Neural-network predictions for possibly hypothetical materials (not first-principles results).

ML-HSE06 run on Na₂IrO₆H₆ (P1̄) finished: clamped-ion dielectric permittivity ε(∞) = 2.88
ML-r²SCAN run on glassy Hf₀.₅₃Ta₀.₄Sc₀.₀₇O₂.₁₆ (remark: a learned potential made the glass) finished: εs = 18.9
ML-HSE06 + spin-orbit coupling run on AlGaN (Al content 43.75%)/In₀.₃₁₂₅Al₀.₅₆₂₅Ga₀.₁₂₅N, (0001) orientation, at the in-plane lattice constant of Al₀.₁₂₅Ga₀.₈₇₅N (remark: this method failed a lab check) finished: conduction band step from Al₀.₄₃₇₅Ga₀.₅₆₂₅N to In₀.₃₁₂₅Al₀.₅₆₂₅Ga₀.₁₂₅N = -0.84 eV
ML-r2SCAN+rVV10 run on ZnBe₃Mn₄ (P4/mmm) finished: ΔHf = -0.08 eV per atom